Output of a DFT surrogate for materials that may not exist (not simulated directly):

ML-r2SCAN meta-GGA run on a-B₁₁Co₈₃Hf₆ (remark: a learned potential made the glass; the modulus is about 15% above a fully relaxed glass's) finished: Young's modulus E = 160 GPa
ML-r2SCAN+rVV10 run on melt-quenched amorphous Si₀.₆₇N₀.₃₃ (ρ = 2.402 g/cm³) (remark: a learned potential made the glass) finished: Young's modulus E = 146 GPa
ML-r2SCAN+rVV10 run on amorphous Sn31Ir30Ga22Al17 oxide (remark: a learned potential made the glass) finished: Young's modulus E = 116 GPa
ML-r2SCAN+rVV10 run on melt-quenched amorphous Ta₀.₇₃La₀.₂₇O₂.₂₃ (remark: a learned potential made the glass) finished: Young's modulus E = 86 GPa
ML-r2SCAN+rVV10 run on melt-quenched amorphous Ti₀.₄₃Zr₀.₃₆Nb₀.₂₁O₂.₁₀₅ (remark: a learned potential made the glass) finished: Young's modulus E = 118 GPa
ML-r2SCAN+rVV10 run on amorphous Ta48Sn32Nb20 oxide (remark: a learned potential made the glass) finished: Young's modulus E = 95 GPa
ML-r2SCAN+rVV10 run on melt-quenched amorphous Ca₂₆Se₅₁Si₂₃ (remark: a learned potential made the glass) finished: Young's modulus E = 29.7 GPa
ML-r2SCAN+rVV10 run on amorphous B37Si32Zn17Al14 oxide (remark: a learned potential made the glass) finished: Young's modulus E = 54 GPa
ML-r2SCAN+rVV10 run on melt-quenched amorphous Ge₂₀Sb₁₅Se₅₉Te₆ (remark: a learned potential made the glass) finished: Young's modulus E = 16.6 GPa
ML-r2SCAN+rVV10 run on amorphous As42Si14Te44 (remark: a learned potential made the glass) finished: Young's modulus E = 20.2 GPa
ML-r2SCAN+rVV10 run on melt-quenched amorphous HfBOxNy (Hf:B = 65:35, O:N = 50:50) (remark: a learned potential made the glass) finished: Young's modulus E = 144 GPa
ML-r2SCAN meta-GGA run on a-B₁₈Co₇₀Ti₁₂ (remark: a learned potential made the glass; the modulus is about 15% above a fully relaxed glass's) finished: Young's modulus E = 174 GPa